LiZn<sub>2</sub>Cu<sub>7</sub>Au<sub>10</sub> [P-42m] by ML-r²SCAN => elastic stiffness constant C<sub>33</sub> 156 GPa
TmTlMoWS<sub>6</sub> [P-1] by ML-r2SCAN and r2SCAN+rVV10 => reflectance in the transparent region below the gap 0.229
K2Sc2Sb2S [I4/mmm] by ML-r2SCAN+rVV10 => ε″ (interband, 0.5 eV) 2.65
Ti4OS8Cl6 [P21212] by ML-r²SCAN => bandgap (r2SCAN, SOC not included) 1.32 eV
CuZnF<sub>4</sub> [C2/c] by ML-r2SCAN+SOC => spin-splitting strength α in the conduction band 0.0000 eV Å
Cd(0001) on Si-ended Mo5Si3(110) (W5Si3 structure) by ML-r2SCAN+rVV10 => interfacial distance 2.17 Å
O<sub>17</sub>H<sub>19</sub>N [P4<sub>2</sub>/n] by ML-r2SCAN+rVV10 shifted to the HSE06 gap => α<sub>direct</sub> at λ = 589 nm 0.0 per μm
ZrN(100)/WSe<sub>2</sub>(0001) by ML-r2SCAN+rVV10 with HSE06 band edges (remark: this method failed a lab check) => φ<sub>Bp</sub> 1.07 eV
ScV<sub>3</sub>Si<sub>8</sub> [I4<sub>1</sub>/amd] by ML-r²SCAN => vibrational free energy at 100 K 53.0 meV per atom
Ba<sub>2</sub>LaGa<sub>7</sub>Au<sub>2</sub>O<sub>18</sub> [Pmc2<sub>1</sub>] by ML-r²SCAN => predicted E<sub>g</sub> (with SOC) 1.35 eV
WSeS<sub>4</sub> [P-6m2], point defect S<sub>W</sub>, under the most favorable growth conditions for the defect by ML-r2SCAN+rVV10 with HSE06 band edges (remark: further charges may be stable) => charge-state 0 formation energy (E<sub>F</sub> at the VB maximum) 2.77 eV
K<sub>2</sub>S [P6<sub>3</sub>/mmc] by ML-r2SCAN+rVV10 => incompressibility K 24 GPa